README: all listed values are machine-learned estimates of what the stated method would give and should not be cited as calculations or measurements. Some random noise has been added.

What does estimated r2SCAN give for the segregation energy (energy change on moving the dopant from inside the semiconductor to its most stable interface site) of N occupying one Ge site at the interface of amorphous PrYO3 on Ge(001) (remark: an idealized interface; a learned potential made the glass)? -2.0 eV.
The estimated r2SCAN functional places the interfacial dopant segregation energy for the Ga-on-Si substitution in the interfacial region of Sc3In (relaxed from COD 2310365)/Si(110) (remark: an idealized interface) at about -1.2 eV.
For the interfacial dopant segregation energy of an interface between Rh2Ge (Co2Si type) and Si(001) containing S at an interstitial site (remark: an idealized interface), estimated r2SCAN yields about -2.65 eV.
The value we adopt for the estimated r2SCAN segregation energy (dopant energy at the best interface site minus that inside the semiconductor) of substitutional P on the Si site at the interface of Si(001) with an overlayer of amorphous AlO1.29N0.14 (remark: an idealized interface; a learned potential made the glass) is -0.2 eV.
Entry for a substitutional P atom located at the Si(110)/Mo3Ge (A15) boundary (remark: an idealized interface): estimated r2SCAN segregation energy (minimum dopant energy over interface sites minus its energy within the semiconductor) = about -1.34 eV.
Evaluating the segregation energy (negative when the best interface site is more stable than a site inside the semiconductor) for In occupying one Si site at the interface of Pt on Si(110) (remark: an idealized interface) with estimated r2SCAN gives -2.02 eV.
Question: For CrGe (FeSi type) on Si(111) with Pd at an interstitial site at the interface (remark: an idealized interface), what is the best-site segregation energy (interface minus semiconductor interior) in estimated r2SCAN? Answer: -1.4 eV.
The estimated r2SCAN number for the segregation energy (final minus initial energy as the dopant leaves the semiconductor interior for the best interface site) of one Bi atom in place of a host Si atom at the junction of TiSb and Si(001) (remark: an idealized interface) is about -1.0 eV.
With the estimated r2SCAN functional, the bulk-to-interface segregation energy for the In_Ge substitutional defect at the interface that Ge(110) forms with Ti (remark: an idealized interface) works out to -1.2 eV.
For the vanadium interstitial sitting between the VIr (relaxed from COD 2310206) film and the Si(001) surface (remark: an idealized interface), the interfacial dopant segregation energy at the estimated r2SCAN level of theory is -2.2 eV.
Within estimated r2SCAN, the segregation energy per dopant atom for the HfSi/SiGe(001) interface with N occupying one Si site (remark: an idealized interface) comes to about -3.66 eV.
Checked the estimated r2SCAN segregation energy per dopant atom for Sb on the Ge sublattice where Mg meets Ge(001) (remark: an idealized interface) and got about -0.7 eV.
The estimated r2SCAN result for the solute segregation energy (energy with the dopant at its preferred interface site less that with it in the semiconductor) of a substitutional Bi atom at the Si(110) face beneath a layer of Mo (remark: an idealized interface) is -0.7 eV.
Evaluating the best-site segregation energy for a substitutional C atom at the interface of PtZn (relaxed from COD 1522602) on SiGe(110) (remark: an idealized interface) with estimated r2SCAN gives -1.0 eV.
If you need the bulk-to-interface transfer energy (dopant energy at the best interface site minus that in the semiconductor) for the HfGe/Si(111) interface with a substitutional Sn atom (remark: an idealized interface), estimated r2SCAN gives -0.70 eV.
